Machine-learning estimates, not calculations

surrogate r²SCAN+rVV10 predicts that Cmcm TaB(010) on Cmcm Nb2B3(010) has a separation work of 7.47 J/m2.
surrogate r²SCAN+rVV10 predicts that the CuAu(101)/FeB-structured TiSi(001) interface (remark: this method has passed no lab check, and failed one on pairs that react) has an ideal work of separation (W_sep) of 2.79 J/m2.
surrogate r²SCAN+rVV10 predicts that Zr2InN(0001)/Ta3N5(110) (remark: this method failed a lab check: work of separation) has a separation work of 3.62 J/m2.
surrogate r²SCAN+rVV10 gives Ca(110)/TaN(10-11) [P-62m] a separation work of 2.18 J/m2.
surrogate r²SCAN+rVV10 gives Fd-3m LaRu2(111) on Pm-3m NbRh3(110) a separation work of 3.48 J/m2.
surrogate r²SCAN+rVV10 gives Cu(111) on Ca-ended CaSnO3(010) (orthorhombic perovskite structure) (remark: this method failed a lab check: a work of adhesion's change between two substrates) an ideal work of separation (W_sep) of 0.98 J/m2.
surrogate r²SCAN+rVV10 predicts that Ta2GaC(0001)/ZrCl2(0001) (remark: this method failed a lab check: work of separation) has a separation work of 0.35 J/m2.
surrogate r²SCAN+rVV10 gives Li2CeP2(0001)/Si2N2O(100) a separation work of 1.83 J/m2.
surrogate r²SCAN+rVV10 predicts that Cu3Sn(001)/trigonal La2O3(0001) (remark: this method failed a lab check: work of separation) has a separation work of 0.61 J/m2.
surrogate r²SCAN+rVV10 gives IrO2(101)/LaRh2(111) a separation work of 3.4 J/m2.
surrogate r²SCAN+rVV10 gives Ni3P(100)/Tm(0001) a separation work of 4.03 J/m2.
surrogate r²SCAN+rVV10 predicts that P63/mmc Be(0001) on Pbcn FeAl3Si2(001) has a separation work of 2.32 J/m2.
surrogate r²SCAN+rVV10 predicts that Pnma NiSi(001) on R-3m RbDyO2(10-14) (remark: this method failed a lab check: work of separation) has a separation work of 1.41 J/m2.
surrogate r²SCAN+rVV10 gives AlB2-type YSi2(10-11)/LiNbO3(11-20) (remark: this method failed a lab check: work of separation) a separation work of 1.13 J/m2.
surrogate r²SCAN+rVV10 gives Zn(0001) on B-ended MgB2(0001) (aluminium diboride structure) (remark: this method has passed no lab check, and failed one on pairs that react) an ideal work of separation (W_sep) of 2.81 J/m2.
surrogate r²SCAN+rVV10 gives Fm-3m PaN(111) on Fm-3m LiCl(100) (remark: this method failed a lab check: work of separation) a separation work of 0.52 J/m2.
surrogate r²SCAN+rVV10 gives I-43d Y2C3(100) on Pm-3m FeRh(100) a separation work of 2.55 J/m2.
surrogate r²SCAN+rVV10 gives GeSb2Te4(0001)/CsAuCl3(112) a separation work of 0.19 J/m2.
surrogate r²SCAN+rVV10 gives HfH2(112)/Co2MnSi(111) a separation work of 3.5 J/m2.
surrogate r²SCAN+rVV10 gives the Sn(100)/α-MoB-structured MoB(112) interface (remark: this method has passed no lab check, and failed one on pairs that react) an ideal work of separation (W_sep) of 1.94 J/m2.
surrogate r²SCAN+rVV10 gives Ibam Ti6Ge5(010) on Im-3m Nb(110) a separation work of 3.75 J/m2.
surrogate r²SCAN+rVV10 gives Ni(100)/Ni2Si(001) a separation work of 4.74 J/m2.
surrogate r²SCAN+rVV10 predicts that I41/amd Sn(100) on Pm-3m Pd3Sn(111) has a separation work of 2.02 J/m2.
surrogate r²SCAN+rVV10 gives ZrAl3(101)/RuAl(110) a separation work of 3.84 J/m2.
surrogate r²SCAN+rVV10 predicts that DyH2(110)/TaB(001) has a separation work of 2.62 J/m2.
surrogate r²SCAN+rVV10 gives Fe4N(111)/ZnO(10-10) (remark: this method failed a lab check: work of separation) a separation work of 2.11 J/m2.
surrogate r²SCAN+rVV10 gives TiRe(100)/YCu5(0001) a separation work of 4.06 J/m2.
surrogate r²SCAN+rVV10 gives VNi3(001)/TaN(11-20) [P-6m2] a separation work of 4.41 J/m2.
surrogate r²SCAN+rVV10 gives I41/amd MoB(001) on F-43m CuI(100) (remark: this method failed a lab check: work of separation) a separation work of 1.04 J/m2.
surrogate r²SCAN+rVV10 gives LaPt2(100)/Zr3Si(100) a separation work of 3.44 J/m2.
surrogate r²SCAN+rVV10 gives Pt(111) on InTaO4(010) (wolframite structure) (remark: this method failed a lab check: a work of adhesion's change between two substrates) an ideal work of separation (W_sep) of 1.31 J/m2.
surrogate r²SCAN+rVV10 gives BaMoO3(100)/Ca3PN(100) (remark: this method failed a lab check: work of separation) a separation work of 2.51 J/m2.